Q: What does ML-DFT (r2SCAN) give for a single silicon impurity atom in Nd in P63/mmc, no. 194?
A: The heat of solution with respect to the pure elemental solute is -0.99 eV.

Q: What does ML-r2SCAN with HSE06 band edges give for the LaS/AlGaSb2(001) metal-semiconductor junction (remark: this method failed a lab check)?
A: The ΦBn is 0.59 eV.

Task: estimate the ML-r2SCAN with HSE06 band edges result for Sn_Y in Y2Te3 in C2/m, no. 12 (in the growth that favours it most) (remark: further charges may be stable).
Answer: formation energy with the Fermi level at midgap 0.71 eV

Task: estimate the ML-DFT (r2SCAN) result for Al3In5As6P2 in C2/m.
Answer: predicted band gap 1.01 eV

Task: estimate the ML-r2SCAN+rVV10 with HSE06 band edges result for BaSnO3(110) [Pm-3m] with a TlCl(100) [Pm-3m] overlayer.
Answer: valence band step from the substrate to the film 1.68 eV

Task: estimate the ML-r2SCAN+rVV10 with HSE06 band edges result for Fm-3m Cu(111) on I-42m Cu2ZnSiTe4(001) (remark: this method failed a lab check).
Answer: ΦBn 0.37 eV

Q: What does ML-r2SCAN with HSE06 band edges give for the ZrCr2/F-terminated diamond(111) metal-semiconductor junction (remark: this method failed a lab check)?
A: The ΦBn is 0.44 eV.

Q: What does ML-r2SCAN+rVV10 give for I4/mcm Ir3Si(101) on R-3m YOF(0001) (remark: this method failed a lab check)?
A: The separation work is 0.56 J/m2.